Estimated by a model fitted to DFT

When a substitutional carbon impurity at the oxygen site paired with a substitutional beryllium impurity at the hafnium site (CO–BeHf) in HfSiO4 [I4_1/amd, no. 141] is calculated with ML-predicted HSE06 (remark: shallow levels aren't counted), the (4+/2+) CTL above the VBM is 1.85 eV. We ran surrogate HSE06 on a substitutional chlorine impurity at the oxygen site paired with a substitutional aluminum impurity at the lanthanum site (ClO–AlLa) in hexagonal La2O3 [P-3m1, no. 164] (remark: shallow levels aren't counted) and found that its (0/−) CTL above the VBM is 5 eV. When interstitial chlorine paired with a substitutional tungsten impurity at the zirconium site (Cl_i–W_Zr) in m-ZrO2 is calculated with ML-predicted HSE06 (remark: shallow levels aren't counted), the (2−/3−) CTL above the VBM is 5.16 eV. When Zn on Ge's site next to a vacancy of Ge in rutile GeO2 [P42/mnm] is calculated with surrogate HSE06 (remark: shallow levels aren't counted), the (−/2−) CTL above the VBM is 1.71 eV. When interstitial potassium paired with a substitutional lithium impurity at the zirconium site (K_i–Li_Zr) in zircon-type ZrSiO4 is calculated with ML-estimated HSE06 (remark: shallow levels aren't counted), the (+/0) CTL above the VBM is 0.46 eV. When a native silicon interstitial paired with a substitutional vanadium impurity at the silicon site in 4H-SiC is calculated with ML-estimated HSE06 (remark: shallow levels aren't counted), the (+/0) CTL above the VBM is 2.27 eV. We ran estimated HSE06 on a substitutional tellurium impurity at the oxygen site paired with a substitutional selenium impurity at the oxygen site (TeO–SeO) in quartz (SiO2) [P3_221, no. 154] (remark: shallow levels aren't counted) and found that its (2+/+) CTL above the VBM is 1.73 eV. When N on O's site next to interstitial Fe in α-Al2O3 [R-3c] is calculated with ML-predicted HSE06 (remark: shallow levels aren't counted), the (3+/2+) CTL above the VBM is 0.85 eV. We ran ML-estimated HSE06 on interstitial fluorine paired with substitutional ruthenium (F_i–Ru_Si) in Si (remark: shallow levels aren't counted) and found that its (+/0) CTL above the VBM is 0.82 eV. We ran ML-HSE06 on a substitutional antimony impurity at the zinc site paired with a substitutional iodine impurity at the oxygen site (SbZn–IO) in ZnO (remark: shallow levels aren't counted) and found that its (2+/+) CTL above the VBM is 2.4 eV. We ran surrogate HSE06 on interstitial lithium paired with a substitutional molybdenum impurity at the boron site (Li_i–Mo_B) in cubic BAs [F-43m, no. 216] (remark: shallow levels aren't counted) and found that its (2+/+) CTL above the VBM is 0.59 eV. We ran ML-HSE06 on interstitial chromium paired with a substitutional aluminum impurity at the hafnium site (Cr_i–Al_Hf) in monoclinic HfO2 [P2_1/c, no. 14] (remark: shallow levels aren't counted) and found that its (3+/2+) CTL above the VBM is 1.53 eV.